Values estimated by a neural network for known or invented materials (not first-principles results)

[ML-r²SCAN+U] MgV2O5 in Cmcm, orthorhombic, T = 300 K: lattice thermal conductivity (c) = 6.5 W/(m K)
[ML-r²SCAN+U] Sr2SnTiO6 in P4/mmm, tetragonal, T = 300 K: lattice thermal conductivity (c) = 4.2 W/(m K)
[ML-r²SCAN+rVV10] CdIn2GeAs4 in I-42m, tetragonal, T = 300 K: lattice thermal conductivity (c) = 9.4 W/(m K)
[ML-r²SCAN+rVV10] Sr9V10Co6S34 in C2/m, monoclinic, T = 300 K: lattice thermal conductivity (c) = 1.54 W/(m K)
[ML-DFT-r2SCAN] Y2CO in Pna2_1, orthorhombic, T = 300 K: lattice thermal conductivity (c) = 9.0 W/(m K)
[ML-DFT-r2SCAN] rubidium hexafluoroplatinate(IV) in P-3m1, trigonal, T = 300 K: lattice thermal conductivity (c) = 0.94 W/(m K)
[ML-r²SCAN+U] Mn5O8 in C2/m, monoclinic, T = 300 K: lattice thermal conductivity (c) = 16.0 W/(m K)
[ML-DFT-r2SCAN] RaAc2In2S7 in P4_2/mnm, tetragonal, T = 300 K: lattice thermal conductivity (c) = 1.03 W/(m K)
[ML-DFT-r2SCAN] Mg3ZnP3Br5 in P-3m1, trigonal, T = 300 K: lattice thermal conductivity (c) = 0.52 W/(m K)
[ML-DFT-r2SCAN] Ca2H3I in P-3m1, trigonal, T = 300 K: lattice thermal conductivity (c) = 1.57 W/(m K)
[ML-r²SCAN+rVV10] elemental chlorine in P6_3/mmc, hexagonal, T = 300 K: lattice thermal conductivity (c) = 1.98 W/(m K)
[ML-r²SCAN+U] Y2SiNiO6 in P-1, triclinic, T = 300 K: lattice thermal conductivity (c) = 4.5 W/(m K)
[ML-r²SCAN+rVV10] La5Cr7Mo14S22O28 in R-3m, rhombohedral, T = 300 K: lattice thermal conductivity (c) = 3.9 W/(m K)
[ML-r²SCAN+rVV10] K4GaTe11 in R3c, rhombohedral, T = 300 K: lattice thermal conductivity (c) = 0.41 W/(m K)
[ML-DFT-r2SCAN] BaScAl2AgSe6 in P2_1/m, monoclinic, T = 300 K: lattice thermal conductivity (c) = 0.51 W/(m K)
[ML-r²SCAN+rVV10] Sr2SiTe2Se2 in P2_1/m, monoclinic, T = 300 K: lattice thermal conductivity (c) = 0.62 W/(m K)